Calculated results with some random noise added

{"formula": "Al2O3 (alumina)", "sg": "C2/m", "case": "vacancy-assisted diffusion of substitutional gallium on aluminum sites, θ-phase, q=-3", "xc": "approximate r2SCAN meta-GGA", "migration energy along [0 1 0] [eV]": 2.23}
{"formula": "Ge (germanium)", "case": "migration of the gold interstitial, q=+1", "xc": "approximate HSE06 hybrid DFT", "3D migration energy barrier Em [eV]": 0.33}